Properties predicted by machine learning for real and hypothetical materials (not first-principles results).

[ML-DFT-r2SCAN] nickel zinc germanide NiZnGe in P4_2/mmc, no. 131: interband ε2 at 1.25 eV = 14.6
[ML-r²SCAN+rVV10] beryllium calcium gallium nitride Be2CaGaN in P4/mmm, no. 123: interband ε2 at 3 eV = 7.12
[ML-PBEsol+U] sodium indium fluoride Na3InF8 in P1, no. 1: highest electromechanical coupling k² in the thickness-shear mode = 2.8 %
[ML-DFT-r2SCAN] Sr2Cu4Zn3Ag in P-4m2: interband ε2 at 1.25 eV = 25.6